| Compound | Space group | Method | B [GPa] |
|---|---|---|---|
| Bi4BPd2RhW3 | C2/m | ML-r2SCAN | 83 |